Learned estimates of DFT results

[ML-HSE06 with spin–orbit coupling] In₀.₇₅Al₀.₂₅As₀.₃₁₂₅P₀.₁₂₅Sb₀.₅₆₂₅–In₀.₅Al₀.₅As₀.₉₃₇₅Sb₀.₀₆₂₅ heterointerface, strained to InP (001) (remark: this method failed a lab check): valence band lineup (In₀.₇₅Al₀.₂₅As₀.₃₁₂₅P₀.₁₂₅Sb₀.₅₆₂₅ measured from In₀.₅Al₀.₅As₀.₉₃₇₅Sb₀.₀₆₂₅) = 0.75 eV
[ML-r²SCAN] CaHgAs2O7 [P-1]: static dielectric constant ε0 = 12.0
[ML-r²SCAN] cubic Nb₂PaAmSr₂Ra₂O₁₃ [Fm-3m]: predicted band gap = 0.56 eV
[ML-r²SCAN] hexagonal Bi₃CuMgN [P-6]: ρ(300 K) = 39.4 uOhm cm
[ML-r2SCAN+rVV10] film of Cr(110) on MoN(10−11) (remark: this method failed a lab check): reversible work per unit area to separate the interface into two free surfaces = 4.09 J/m^2
[ML-HSE] amorphous As32Si20Ge12Se36 (remark: a learned potential made the glass): predicted energy gap excluding band tails = 2.03 eV
[ML-r2SCAN+U and HSE06] monoclinic MoF₄ [C2/c]: static dielectric constant ε0 = 6.00
[ML-r2SCAN+rVV10] Al(100)–1L-HfS₂ interface: unrelaxed work of separation W_sep = 0.39 J/m^2
[ML-r²SCAN] triclinic Pt₃CuZn₂Mg₃O₁₂ [P-1]: r2SCAN high-frequency relative permittivity = 5.20
[ML-DD-RSH-CAM] monoclinic PdSi₇O₁₆ [C2], Li interstitial (Liᵢ) (remark: further charges may be stable): ε(+/0) − Ev = 3.92 eV
[ML-r²SCAN] cubic Bi₂Ba (111) [Fm-3m]: r²SCAN adsorption energy of OOH = 2.56 eV
[ML-HSE] monoclinic Cr₉VAl₃HfO₂₃ [P2/c]: predicted band gap = 2.46 eV
[an ML model of a dielectric-dependent hybrid with spin–orbit coupling] PbTi₀.₂₅Ge₀.₇₅O₃–LaSc₀.₂₅Y₀.₇₅O₃ heterointerface, strained to BaZr₀.₅Ti₀.₅O₃ (001) (remark: this method failed a lab check): valence band lineup (PbTi₀.₂₅Ge₀.₇₅O₃ measured from LaSc₀.₂₅Y₀.₇₅O₃) = 0.87 eV
[ML-r2SCAN+rVV10] cubic Al₈La₄Sb₉P₃ [P-43m]: αV/3 at 300 K = 7.0 10⁻⁶/K
[ML-r2SCAN+rVV10] Zn7BeTeSe7 [R3m], (0001) surface, from the bulk band edges: valence band maximum below the vacuum level = 5.65 eV
[ML-HSE] orthorhombic LaO₂ (101) [Pnma], from the bulk band edges: valence band maximum below the vacuum level = 5.58 eV